Zr$_4$PtC$_3$ (R$\bar{3}$m, no. 166) by ML-DFT-r2SCAN → volume 14.5 Å³ per atom